| Formula | Symmetry | System | Theory | Remark | Result |
|---|---|---|---|---|---|
| GaHg2CuS4 | I-4, tetragonal | - | ML-HSE06 with spin-orbit coupling where it matters, over all directions | - | conduction-band effective mass 0.090 m_0 |
| a-ZrO2/CaSi interface | - | - | ML-r2SCAN meta-GGA | a learned potential made the glass | unrelaxed work of separation 2.63 J/m^2 |
| BeIn2TeSe3 | P1 | - | ML-r2SCAN+rVV10 | - | conduction-band effective mass 0.199 m_0 |
| LaFr3O3(100) slab | P213, cubic | - | ML-r2SCAN+rVV10 | - | surface energy per unit area 0.34 J/m^2 |
| GeO2(100) (rutile type) with a W(110) overlayer | - | - | ML-r2SCAN+rVV10 with HSE06 band edges | - | Schottky barrier Φ_n 0.27 eV |
| junction between In0.625Ga0.375As0.8125P0.1875 and In0.875Al0.125P0.6875Sb0.3125, (001) orientation, at the in-plane lattice constant of InAs | - | - | ML-HSE06 with spin–orbit coupling | this method failed a lab check | VBO (In0.625Ga0.375As0.8125P0.1875 relative to In0.875Al0.125P0.6875Sb0.3125) 0.01 eV |
| a-SiMgAlTiON (27.9 at.% Si, 4.6 at.% Mg, 1.8 at.% Al, 1.4 at.% Ti, 61.1 at.% O and 3.2 at.% N) | - | - | ML-r2SCAN meta-GGA | a learned potential made the glass | energy of formation (E_form) -2.81 eV/atom |
| amorphous Si55Co45 oxynitride with 39% N | - | - | ML-r2SCAN meta-GGA | a learned potential made the glass | dielectric constant κ (static) 8.9 |
| C16H10BrNO3(100) slab | C2/c, monoclinic | - | ML-r2SCAN meta-GGA | - | surface energy per unit area 0.05 J/m^2 |
| Ag2GeS3 | P212121 | (013) surface, from the bulk band edges | ML-HSE06 hybrid DFT | - | ionization potential 6.35 eV |
| In2SrAsP | P21/m, monoclinic | - | ML-HSE06 hybrid DFT | - | estimated bandgap energy 0.86 eV |
| CaSi on 6H-SiC(000-1) | - | - | ML-r2SCAN meta-GGA | - | interfacial energy γ 1.84 J/m^2 |